formula & symmetry & theory & optical reflectivity R at 450 nm [%] \\
\hline
YErGe$_{4}$ & No. 38 & ML-r2SCAN & 50.7 \\
La3Ge2Si2 & Immm & ML-r2SCAN & 44.2 \\
ZrCu$_{3}$NiSnIr$_{3}$ & No. 2 & ML-r2SCAN & 52.0 \\
La$_{4}$In$_{2}$O & No. 139 & ML-r2SCAN & 44.5 \\
CeY$_{2}$Fe$_{9}$ & No. 166 & ML-r2SCAN & 53.4 \\
Y2Ag2Au15 & R-3m & ML-r2SCAN & 46.6 \\
Ti4SF3 & P2/c & ML-r2SCAN & 46.5 \\
RuMg$_{2}$ & No. 123 & ML-r2SCAN & 49.2 \\
Zr$_{2}$Sc$_{4}$Mn$_{4}$Al$_{3}$Ir & No. 187 & ML-r2SCAN & 47.8 \\
Mn$_{2}$Be$_{5}$Fe$_{3}$Co$_{6}$Pt$_{4}$ & No. 119 & ML-r2SCAN & 54.5 \\
Hf4Zn3CoSi8Ni8 & P4/mmm & ML-r2SCAN & 46.6 \\
Zr5Nb4Rh & P4/mmm & ML-r2SCAN & 51.3 \\
Au$_{6}$Ge$_{2}$Si & No. 166 & ML-r2SCAN & 67.7 \\
W$_{5}$AgRu$_{2}$ & No. 139 & ML-r2SCAN & 58.6 \\
Sr2Cr30GeN28 & Cmmm & ML-r2SCAN & 41.2 \\
Mg$_{2}$Pd$_{5}$Nb & No. 55 & ML-r2SCAN & 58.9 \\
La2Sb & Pnma & ML-r2SCAN & 38.2 \\
Pd$_4$Ag$_5$Al$_3$SmSr & No. 71 & ML-r2SCAN & 51.2 \\
NbPdAl & No. 107 & ML-r2SCAN & 50.4 \\
Ca$_{4}$SiPRh$_{4}$ & No. 8 & ML-r2SCAN & 46.8 \\
Cu$_{7}$Zn$_{2}$Al & No. 65 & ML-r2SCAN & 52.6 \\
Cu$_{3}$GaO$_{4}$ & No. 121 & ML-r2SCAN & 9.8 \\
Mo$_{6}$AgC & No. 8 & ML-r2SCAN & 58.4 \\
Y$_{3}$RhPtIn$_{3}$ & No. 174 & ML-r2SCAN & 48.7 \\